crystal	space group	system	functional	surface energy σ [J/m^2]
(100)-oriented Se27Ca13 surface	P1	-	ML-r2SCAN	0.37
La3Cu2AmO8	P4mm	(110) surface	ML-r2SCAN	0.99
(102)-oriented CrZn3Al4Mn2Zr2 surface	Pmmn	-	ML-r2SCAN	1.69
(101)-oriented ZrBe2GeN4 surface	I-42m	-	ML-r2SCAN	1.85
(-221)-oriented Sn3ZnEu4O8 surface	P-1	-	ML-r2SCAN	0.50
(10-13)-oriented Sc3Te2S surface	P-3m1	-	ML-r²SCAN+rVV10	0.72
(010)-oriented Ga5Pd3La2 surface	Ibam	-	ML-r2SCAN	1.14
(010)-oriented Ca2La2Y5P2Pd10 surface	P1	-	ML-r2SCAN	0.98
(011)-oriented YLaGe2O7 surface	Imma	-	ML-r2SCAN	1.23
(10-1)-oriented WTaN3 surface	P21/m	-	ML-r2SCAN	1.40
GdVGa4	Pbam	(010) surface	ML-r2SCAN	1.39
(401)-oriented Eu3GaGe6Au3 surface	C2/m	-	ML-r2SCAN	0.76
AgSc2O3	Immm	(011) surface	ML-r2SCAN	0.95
(010)-oriented Cs2IF5 surface	P21/m	-	ML-r2SCAN	0.13
(110)-oriented GaWZr2 surface	Fm-3m	-	ML-r2SCAN	1.93
(02-21)-oriented HfNpTeO6 surface	R3	-	ML-r2SCAN	0.79
(013)-oriented Mo8Fe4Bi3LuO32 surface	P-1	-	ML-r2SCAN	0.48
(116)-oriented Pt2Sc7S2 surface	Imm2	-	ML-r2SCAN	1.19
(10-11)-oriented Mg5SiAs2 surface	R-3m	-	ML-r²SCAN+rVV10	0.70
(110)-oriented Pb3AuPt2Zr3Li2 surface	I-4m2	-	ML-r2SCAN	1.33
(101)-oriented HfOSe surface	P4/nmm	-	ML-r2SCAN	0.88
(113)-oriented ScMg2CBi surface	P4/mmm	-	ML-r2SCAN	1.13
(001)-oriented CuBaGe surface	C2/m	-	ML-r2SCAN	0.47
(110)-oriented Ti2ULiB8 surface	P4/mmm	-	ML-r2SCAN	2.50